{"compound": "V3C2", "space_group": "C2/m", "method": "ML-r²SCAN+rVV10", "shear modulus [GPa]": 148}
{"compound": "InMo on amorphous SiO2", "method": "ML-r²SCAN", "remark": "a learned potential made the glass", "unrelaxed work of separation [J/m²]": 0.06}
{"compound": "SrAg6Zn2", "space_group": "P4/mmm", "system": "one silver and one zinc atom with their lattice sites swapped, charge: 0", "method": "ML-r²SCAN", "energy to exchange two nearby atoms [eV]": -0.02}
{"compound": "BiAg2ZnSn", "space_group": "Imm2", "method": "ML-r²SCAN", "predicted band gap [eV]": 0.00}
{"compound": "La3CBi", "space_group": "Cmmm", "method": "ML-r²SCAN", "phonon-limited resistivity at 300 K [μΩ cm]": 118}
{"compound": "junction between K0.5Ag0.5Ta0.75Nb0.25O3 and BaGe0.25Zr0.75O3 on a (001) NdScO3 substrate", "method": "an ML model of a dielectric-dependent hybrid + spin-orbit coupling", "remark": "this method failed a lab check", "hole barrier from the first layer into the second [eV]": 0.51}
{"compound": "(101) LaMg2Sn2 surface", "space_group": "I4/mmm", "method": "ML-r²SCAN", "surface energy [J/m²]": 0.71}
{"compound": "amorphous Al2O3–crystalline Tl3Mo interface, with 7 O/nm² at the interface", "method": "ML-r²SCAN", "remark": "a learned potential made the glass; this method failed a lab check", "effective work function [eV]": 4.87}
{"compound": "Ti3Ga contact on AlN(000-1)", "method": "ML-r²SCAN", "interface energy [J/m²]": 1.03}
{"compound": "Fd-3m TiW(100) [bcc (100)] on Im-3m Nb(100)", "method": "ML-r²SCAN+rVV10", "remark": "this method failed a lab check", "work of separation [J/m²]": 4.95}
{"compound": "RaLaZnO2(BO3)", "space_group": "P4bm", "method": "ML-r²SCAN", "hole mass [m_e]": 0.96}
{"compound": "Mg3(LuO3)2", "space_group": "P21/m", "method": "ML-GW (G0W0 from HSE06)", "predicted band gap [eV]": 6.50}
{"compound": "H32C23SN2O12", "space_group": "P21", "system": "neutral V_O center, O-rich chemical potentials", "method": "ML-r²SCAN", "formation energy [eV]": 1.60}
{"compound": "Zr2Ni contact on SiGe(110)", "method": "ML-r²SCAN with HSE06 band edges", "remark": "this method failed a lab check", "electron barrier [eV]": 0.58}
{"compound": "amorphous Al2O3–Pd3Mn interface, with 4.5 O/nm² at the interface", "method": "ML-r²SCAN", "remark": "a learned potential made the glass; this method failed a lab check", "effective work function [eV]": 5.84}
{"compound": "Sc4Te2As6Se19", "space_group": "P21/c", "method": "ML-r²SCAN+D4", "shear modulus [GPa]": 11.2}
{"compound": "amorphous As34Sr4Se62", "method": "ML-r²SCAN", "remark": "a learned potential made the glass", "static dielectric constant": 11.7}
{"compound": "SrCa5Te3Se3", "space_group": "P4/mmm", "system": "Ca migration by the interstitial mechanism, charge: 2, path: the easiest", "method": "ML-r²SCAN on a learned potential's paths", "migration barrier [eV]": 0.77}
{"compound": "Ba2CaAl2P4", "space_group": "C2/m", "system": "Be_Al center", "method": "ML-r²SCAN+rVV10 with HSE06 band edges", "remark": "further charges may be stable", "transition level above valence band (0/-1) [eV]": 0.07}
{"compound": "(110) Sc4Ag2In5 surface", "space_group": "Pbam", "method": "ML-r²SCAN", "work function [eV]": 4.02}
{"compound": "BaGe2O4", "space_group": "Cmmm", "system": "(221) surface, from the bulk band edges", "method": "ML-r²SCAN+U", "ionization energy [eV]": 5.28}
{"compound": "amorphous HfO2–Ti3Nb interface, with 2 O/nm² at the interface", "method": "ML-r²SCAN", "remark": "a learned potential made the glass", "unrelaxed work of separation [J/m²]": 3.95}
{"compound": "amorphous 72.6GeO2-21Al2O3-6.4La2O3 (mol%)", "method": "ML-HSE", "remark": "a learned potential made the glass", "predicted gap with tail states [eV]": 4.88}
{"compound": "amorphous 66.7SiO2-19.3Al2O3-14P2O5 (mol%)", "method": "ML-r²SCAN", "remark": "a learned potential made the glass", "static dielectric constant": 4.39}
{"compound": "Cu", "space_group": "Fm-3m", "system": "single silver impurity atom", "method": "ML-r²SCAN", "heat of solution from its element [eV]": 0.61}
{"compound": "Al0.125Ga0.875As/Si0.46875Ge0.53125 on InP(001)", "method": "ML-HSE06 + spin-orbit coupling", "remark": "this method failed a lab check", "electron barrier from the first layer into the second [eV]": -0.22}
{"compound": "Cs2KBiF6", "space_group": "Fm-3m", "system": "interstitial K", "method": "ML-HSE", "remark": "further charges may be stable", "transition level above valence band (+1/0) [eV]": 4.81}
{"compound": "amorphous Co82Ti18 oxide", "method": "ML-r²SCAN+rVV10", "remark": "a learned potential made the glass", "Young's modulus [GPa]": 113}
{"compound": "Mg2Si(111) on top of BaCu4S3(010)", "method": "ML-r²SCAN+rVV10 with HSE06 band edges", "valence offset (film less substrate) [eV]": 0.57}
{"compound": "Fr2KAl3F12", "space_group": "R-3m", "method": "ML-r²SCAN", "bulk modulus [GPa]": 47.5}
{"compound": "Sm2MgSe4", "space_group": "Fd-3m", "system": "(100) surface, from the bulk band edges", "method": "ML-r²SCAN+rVV10", "remark": "4f levels left out", "ionization energy [eV]": 5.89}
{"compound": "AgMg2AlSe4", "space_group": "I-42m", "system": "neutral V_Al center, Al-rich chemical potentials", "method": "ML-r²SCAN", "formation energy [eV]": 5.48}